These calculated values have been blurred a little, so none is exact.

For the aluminum impurity occupying silicon site 1 in plane 2, surrounded by 4 Si, at an amorphous Zr0.50Si0.50 contact on silicon (sample 1), we find the approximate r2SCAN (VASP, relaxed) segregation energy ΔE_seg vs. bulk to be -1.1 eV.
For the complex formed by a silicon substitutional on zirconium and a carbon substitutional on oxygen in monoclinic zirconium dioxide (P21/c), approximate HSE06 gives the metastable E_CBM - E(1+/2+) as 1.75 eV.
This section concerns O as an interstitial at the interface of GaP on Si(001) (0.84×10¹⁴ per cm²), whose segregation energy from bulk GaP in approximate r2SCAN is about -1.6 eV.
With exchange and correlation described by approximate r2SCAN (VASP, relaxed, k points: 4), the segregation energy ΔE_seg vs. bulk for Al replacing Ge in layer 1 at an amorphous Ti0.50(Si,Ge)0.50 contact to Si0.5Ge0.5 (sample 9, site 4, nearest neighbours: 3 Ti, 2 Ge, 1 Si) is about -0.3 eV.
Turning to Al migration by the vacancy mechanism in Mo (Im-3m, bcc, on Mo's site, paired with a vacancy of Mo), the approximate r2SCAN binding energy between a solute atom and a vacancy (positive if favourable) amounts to 0.12 eV.
For the interfacial work of separation of ZrO2(−111) (baddeleyite type) with a Fe(110) overlayer (remark: this method failed a lab check: a work of adhesion's change between two substrates), approximate r2SCAN+rVV10 yields about 1.28 J m-2.
[approximate r2SCAN (Ansatz, on a learned potential's structure, coarse mesh)] The segregation energy normalized by the number of defects for a Σ11(113) grain boundary in Cu with C at interstitial site 1 (2-fold supercell) is -0.8 eV.
For a system consisting of La migration by the interstitial mechanism in Y2O3 (Ia-3, bixbyite, charge +3), the approximate r2SCAN 3D migration energy barrier Em is 2.16 eV.
In the case of the complex formed by antisite oxygen on the nitrogen sublattice and a fluorine substitutional on oxygen in sinoite (disilicon dinitride oxide), the binding energy for F_O^{1-} + O_N^{1+} → (F_O–O_N)^{0} (positive means attraction) from approximate r2SCAN is 1.6 eV.
Next is the complex formed by an yttrium substitutional on hafnium and a phosphorus substitutional on silicon in hafnium orthosilicate (HfSiO4) (I41/amd) (remark: some electrons of P_Si–Y_Hf(-4) may be the host's own; P_Si–Y_Hf(-4) may not be converged), where approximate HSE06 puts the E_CBM - E(4-/2-) at about 0.93 eV.
